Task: estimate the ML-r²SCAN + spin-orbit coupling result for NaAlH3BV2O10 (C2/c).
Answer: valence-band spin splitting Δv 0.0 meV

Q: What does ML-r²SCAN + spin-orbit coupling give for CrSr3N4 (Pbca)?
A: The valence-band spin splitting Δv is 0.0 meV.

Q: What does ML-r²SCAN + spin-orbit coupling give for Hg4CoCsO4 (P63)?
A: The valence-band spin splitting Δv is 7.8 meV.

Task: estimate the ML-r²SCAN + spin-orbit coupling result for Sn3B2PbF14 (P-31m).
Answer: valence-band spin splitting Δv 0.0 meV

Q: What does ML-r²SCAN + spin-orbit coupling give for Al2CO (I-42d)?
A: The valence-band spin splitting Δv is 0.0 meV.

Q: What does ML-r²SCAN + spin-orbit coupling give for BaSr2Ge3S9 (P-1)?
A: The valence-band spin splitting Δv is 0.0 meV.

Task: estimate the ML-r²SCAN + spin-orbit coupling result for BaCuLuO3 (P21/m).
Answer: valence-band spin splitting Δv 0.0 meV

Task: estimate the ML-r²SCAN + spin-orbit coupling result for Mg2RaP2 (I4/mmm).
Answer: valence-band spin splitting Δv 0.0 meV

Task: estimate the ML-r²SCAN + spin-orbit coupling result for BiLaNaKS4 (R-3m).
Answer: valence-band spin splitting Δv 0.0 meV

Q: What does ML-r²SCAN + spin-orbit coupling give for Sr2GdNpTePdO10 (C2)?
A: The valence-band spin splitting Δv is 9.1 meV.

Task: estimate the ML-r²SCAN + spin-orbit coupling result for O10H10Br2Cu2N2 (P-1).
Answer: valence-band spin splitting Δv 0.0 meV

Q: What does ML-r²SCAN + spin-orbit coupling give for Ca2K3P7O21 (P-1)?
A: The valence-band spin splitting Δv is 0.0 meV.

Q: What does ML-r²SCAN + spin-orbit coupling give for K4Na14Ba9O18 (P4mm)?
A: The valence-band spin splitting Δv is 0.0 meV.

Q: What does ML-r²SCAN + spin-orbit coupling give for Rb4Mg4Te7S7 (Cmcm)?
A: The valence-band spin splitting Δv is 0.0 meV.

Q: What does ML-r²SCAN + spin-orbit coupling give for Ti2Tl2O7 (P21/c)?
A: The valence-band spin splitting Δv is 0.0 meV.

Q: What does ML-r²SCAN + spin-orbit coupling give for IrKO2 (R-3m)?
A: The valence-band spin splitting Δv is 0.0 meV.